These calculated values have been blurred a little, so none is exact.

If you need the conduction band offset of Hg0.125Zn0.625Cd0.25S0.1875Te0.8125 with respect to CdSe for the interface of CdSe with Hg0.125Zn0.625Cd0.25S0.1875Te0.8125 on a (001) GaSb substrate, approximate HSE06 + SOC gives about 0.8 eV.
System: the S-on-Sb substitutional defect at the interface of InAs on (001)-oriented GaSb (1.33×10¹⁴ per cm²); functional: approximate HSE06; energy change on moving the impurity from the main interface site to the Sb site in the first atomic layer of GaSb: about -0.01 eV.
Within approximate r²SCAN, the bulk-to-interface segregation energy ΔE_seg (In0.5Ga0.5As bulk reference) for the P-on-As substitutional defect at the interface of In0.5Al0.5As on (001)-oriented In0.5Ga0.5As (1.44×10¹⁴ per cm²) comes to about -0.1 eV.
With the approximate PBE0 functional, the association energy for (N_O-H_i)[+2] from N_O[+1] + H_i[+1] (energy cost of separating the pair) for N on O's site next to interstitial H in theta-Al2O3 (C2/m) works out to -0.43 eV.
Modelling the 2-fold supercell of a Σ3(112) molybdenum grain boundary containing a monovacancy at the most compressed site with approximate r2SCAN (Ansatz, relaxing), one finds that the segregation energy normalized by the number of defects is -0.2 eV.
For As on Si's site next to a vacancy of Si in zinc-blende SiGe (F-43m, an ordered alloy) (remark: As_Si–v_Si(0) can rearrange into a lower defect), we find the approximate HSE06 association energy for neutral defects (energy cost of separating the pair) to be about 1.00 eV.
